# Learned estimates of DFT results for real and hypothetical materials (not first-principles results)

When Cd2ZnTe2S(010) surface (Cmc21) (from the bulk band edges) is calculated with ML-HSE, the IP is 5.90 eV.

We ran ML-r²SCAN on iron-nickel-boron amorphous alloy (86 at.% Fe, 4 at.% Ni and 10 at.% B) (remark: a learned potential made the glass; the modulus is about 15% above a fully relaxed glass's) and found that its modulus of elasticity is 153 GPa.

When P6222 CrSi2(10-10) on Pnma GdScO3(100) is calculated with ML-r²SCAN+rVV10 with HSE06 band edges (remark: 4f levels left out), the VBO (CrSi2 − GdScO3) is 3.79 eV.

We ran ML-r²SCAN on Y3Ir2PdAl3 (P-62m) and found that its K_0 is 119 GPa.